compound, space group, system, functional, remark, result
crystalline ScNbC2 deposited on SiO2, -, -, ML-r²SCAN, a learned potential made the glass, unrelaxed work of separation 1.67 J/m²
orthorhombic NiSi (001) deposited on tetragonal CaMoO4 (001), -, -, ML-r2SCAN+rVV10 with HSE06 band edges, this method failed a lab check, electron barrier 0.41 eV
Sn-Al compound SnAl, "C2/m, monoclinic", "Sn vacancy diffusion, path: the easiest", ML-r2SCAN on a learned potential's paths, -, migration barrier 0.44 eV
bilayer Pd3Nb2S2, -, -, ML-r2SCAN+rVV10, this method failed a lab check, work of separation 0.450 J/m²
Ti14SiO30(1 1 1) slab, "P-42m, tetragonal", -, ML-r²SCAN, -, surface energy 0.98 J/m²
LaY7Si2Ge2Te4, "Pm, monoclinic", -, ML-r2SCAN+rVV10, without LO-TO splitting, highest zone-center phonon frequency 279 cm⁻¹
amorphous La44Hf34Ga22 oxide, -, -, ML-r2SCAN+rVV10, a learned potential made the glass, formation energy -3.41 eV/atom
NbVTe2Cl6O2F8, Cm, -, ML-r2SCAN+rVV10, without LO-TO splitting, highest zone-center phonon frequency 1140 cm⁻¹
Ag3Sn2Si3P6, "I-43m, cubic", -, ML-r²SCAN, -, shear modulus 40.7 GPa
NaTaO3/SrSn0.25Ti0.75O3 heterostructure grown on NdScO3(001), -, -, an ML model of a dielectric-dependent hybrid + SOC, this method failed a lab check, electron barrier from the first layer into the second -0.21 eV
"melt-quenched amorphous silver-germanium-tellurium-selenium (16 at.% Ag, 44 at.% Ge, 31 at.% Te and 9 at.% Se)", -, -, ML-r2SCAN+rVV10, a learned potential made the glass, formation energy 0.06 eV/atom
potassium scandium tin chloride (KScSnCl6), "P312, trigonal", -, ML-HSE, -, predicted band gap 4.07 eV
β-(Al0.125Ga0.875)2O3/β-Al0.25In0.5Ga1.25O3 heterostructure grown on β-Al1.25In0.25Ga0.5O3(010), -, -, an ML model of a dielectric-dependent hybrid + SOC, this method failed a lab check, electron barrier from the first layer into the second -0.60 eV
calcium vanadium oxide (Ca3VO6), "Cmc21, orthorhombic", (1 1 0) face, ML-r²SCAN, -, surface energy 0.60 J/m²
C2/m CuAl(10-1) on Fm-3m SrS(100), -, -, ML-r2SCAN+rVV10, this method failed a lab check, work of separation 0.89 J/m²
yttrium scandium arsenide (YScAs2), "P4/mmm, tetragonal", (1 1 1) face, ML-r²SCAN, -, work function 4.02 eV
LiNiCuZnSb2, "R3m, rhombohedral", -, ML-r2SCAN+rVV10, -, bulk modulus 86 GPa
PdSn4/CdTe (001), -, -, ML-r2SCAN with HSE06 band edges, this method failed a lab check, electron barrier 0.33 eV
Ni2ZrSnO6, R3, -, ML-r2SCAN+U and HSE06, -, electronic permittivity 4.35
C10H12N2O2, "P-1, triclinic", -, ML-r2SCAN+rVV10, -, hole mass 6.1 m_e
CsTi3VBi2O12, "Cc, monoclinic", -, ML-r2SCAN+rVV10, -, hole mass 6.1 m_e
Li8Y6VPtO16, "C2, monoclinic", -, ML-r2SCAN+U, without LO-TO splitting, highest zone-center phonon frequency 639 cm⁻¹
CsTl2AlF6, R-3m, temperature: 300, ML-r²SCAN, -, mean lattice thermal conductivity with one isotope of each element at 300 K by the Boltzmann equation in r2SCAN 0.58 W/(m K)
TaC (100) contact to monolayer PtSe2, -, -, ML-r2SCAN+rVV10, -, unrelaxed work of separation 1.10 J/m²